Pt(100) on top of ZnAl₂Se₄(100); ML-r2SCAN+rVV10 with HSE06 band edges (remark: this method failed a lab check); φ_Bn 2.10 eV
Sr₂Ti₇O₁₆ (space group R-3, no. 148), strontium vacancy migration, ion charge: 2, path: the easiest; ML-r2SCAN on a learned potential's paths; barrier height for migration 1.31 eV
WMn₂Zn (space group P4/mmm, no. 123); ML-r2SCAN; plasma frequency ω_p 3.90 eV
CsF(100) on a Cu₃VSe₄(100) substrate; ML-r2SCAN+rVV10 (remark: this method failed a lab check); ideal work of separation (W_sep) 0.67 J/m^2
BaMg3(CO3)4 (space group C2), interstitial C; ML-DD-RSH-CAM (remark: further charges may be stable); (0/-) defect level above the top of the valence band 6.40 eV
amorphous Si₀.₄₇Y₀.₄₆Mg₀.₀₇O₁.₃N₀.₂₇; an ML model of a learned potential; mass per unit volume 3.96 g/cm3
ScMnMoO₅ (space group P-1, no. 2); ML-r2SCANh (remark: without LO-TO splitting); maximum zone-center phonon frequency (no LO-TO splitting) 791 cm^-1
amorphous Al36La23Si22Y19 oxide; ML-r2SCAN (remark: a learned potential made the glass); energy of formation (E_form) -3.38 eV per atom
(01-12) Pr₃Al₄Si₆ surface (space group P-3m1, no. 164); ML-r2SCAN; γ_surf 0.86 J/m^2
Be2SnS4 (space group Pnma), interstitial Sn; ML-DD-RSH-CAM (remark: further charges may be stable); (0/-) defect level above the top of the valence band 2.81 eV
Sc₂CuSeO₆ (space group P6₃, no. 173); ML-r2SCAN+rVV10; low-frequency dielectric constant 15.8
AcSbF₈ (space group Pnna, no. 52); ML-r2SCAN; low-frequency dielectric constant 6.32
SrV4O9 (space group P4/n), (110) surface; ML-r2SCAN; γ_surf 0.89 J/m^2
Y2IrAlH12 (space group I-42d), (110) surface, from the bulk band edges; ML-HSE06; ionization potential 6.68 eV
K₂Ca₄TlCd₂Rh₉O₂₄ (space group P2₁/c, no. 14); ML-HSE06; predicted E_gap 0.44 eV
(11-20) NiCu₅ surface (space group P-3m1, no. 164); ML-RPBE; RPBE adsorption energy of CO -1.45 eV
BaPdThTe₃ (space group Cmcm, no. 63), evaluated at temperature T = 300 K; ML-r2SCAN+rVV10; isotopically pure lattice thermal conductivity 1.05 W/mK
KBe₂(BO₃)F₂ (space group Pnma, no. 62); ML-r2SCAN; high-frequency dielectric constant ε_∞ 2.14
(10-12) Ti₂Fe₃Si surface (space group P6₃/mmc, no. 194); ML-r2SCAN; H adsorption energy (r2SCAN) -0.95 eV
(0001) Er₂GaGe₃ surface (space group R-3m, no. 166); ML-r2SCAN; work function φ 4.57 eV
amorphous Si21Se72S7; ML-r2SCAN (remark: a learned potential made the glass); static relative permittivity 6.20
CuAl3PN5 (space group C2221); ML-r2SCAN; isotopically pure average lattice thermal conductivity at 300 K (r2SCAN, BTE) 34 W/mK
amorphous Ge56As6Se24Te14; ML-r2SCAN with HSE06's shift (remark: a learned potential made the glass; this method failed a lab check); predicted Tauc gap energy E_T 0.46 eV
SrLaNiTaO₆ (space group Cm, no. 8); ML-r2SCAN+U; hole effective mass m_p* 3.2 m0
Re in W at 500 K; ML-r2SCAN; Gibbs free energy of grain boundary segregation -0.59 eV
AuBr(001) on a SnO₂(100) substrate; ML-r2SCAN+rVV10 (remark: this method failed a lab check); ideal work of separation (W_sep) 0.23 J/m^2
Ba₂AgAuP₂ (space group P-6m2, no. 187), neutral v_Ag center, Ag-rich growth conditions; ML-r2SCAN; E_f 0.21 eV
In0.5Ga0.5As0.6875P0.3125/AlSb on InP(001); ML-HSE06 + spin-orbit coupling (remark: this method failed a lab check); conduction band offset of AlSb with respect to In₀.₅Ga₀.₅As₀.₆₈₇₅P₀.₃₁₂₅ 0.69 eV
SrY2O4 (space group Pnma), at 300 K; ML-r2SCAN; isotopically pure lattice thermal conductivity 4.3 W/mK
monolayer antimonene on Cu(111); ML-r2SCAN+rVV10 with HSE06 band edges (remark: this method failed a lab check); φ_Bn 0.69 eV
ordered Mg₀.₅Cd₀.₅SnP₂ (space group I-4, no. 82), v_Cd center; ML-HSE06 (remark: further charges may be stable); (0/-) defect level above the top of the valence band 0.73 eV
TcBH3C2NF10 (space group P-1); ML-HSE06; predicted E_gap 3.22 eV